Note: every value here is a machine-learned estimate of the named method's result; none was calculated or measured. Some random noise has been added.

Going by surrogate r2SCAN+rVV10, the relaxed separation work for Cr(110) deposited over manganese at 2/3 monolayer coverage on Ta-terminated tungsten carbide-structured TaN(0001) (remark: this method has passed no lab check, and failed one on pairs that react) should be about 4.1 J/m^2.
Surrogate r2SCAN+rVV10 predicts the relaxed separation work for the Zn(0001)/AlF₃(112̄0) interface after the addition of carbon at 0.21 monolayer coverage (remark: this method failed a lab check: a work of adhesion's change between two substrates) to be 0.4 J/m^2.
Property: interfacial work of separation (both surfaces relaxed, impurity retained by the one that binds it more strongly); system: Au(001)/Li₂O(110) with sulfur at 2/3 monolayer coverage between film and substrate (remark: this method failed a lab check: a work of adhesion's change between two substrates); surrogate r2SCAN+rVV10 value: 1.0 J/m^2.
Estimated relaxed work of adhesion for the Cu(111)/NiGe(011) interface with an amount of nitrogen equivalent to 0.55 ML (remark: this method has passed no lab check, and failed one on pairs that react) (surrogate r2SCAN+rVV10): 1.7 J/m^2.
Evaluating the relaxed work of adhesion for Ta(110) on Ti₅Si₃(101̄0) with hydrogen at a dose of 1.3e15 cm^-2 where the two meet (remark: this method has passed no lab check, and failed one on pairs that react) with surrogate r2SCAN+rVV10 gives 3.2 J/m^2.
With surrogate r2SCAN+rVV10, the relaxed separation work (lower of the values for leaving the impurity on the film or on the substrate) for an overlayer of Sn(100) on Nb-terminated Nb₂AlC(0001) with chlorine impurities at 1.1e15 cm⁻² at the buried interface (remark: this method has passed no lab check, and failed one on pairs that react) is 0.4 J/m^2.
Estimated relaxed work of separation (impurity left on the energetically preferred surface) for the Ir(111)/tetragonal zirconia-structured HfO₂(101) junction incorporating chlorine at 11.1 atoms per nm² (remark: this method failed a lab check: a work of adhesion's change between two substrates) (surrogate r2SCAN+rVV10): 0.8 J/m^2.
For Ru(0001) on LiF(001) with 3/4 ML of chlorine between them (remark: this method failed a lab check: a work of adhesion's change between two substrates), the relaxed work of separation (impurity left on the energetically preferred surface) at the surrogate r2SCAN+rVV10 level of theory is 0.4 J/m^2.
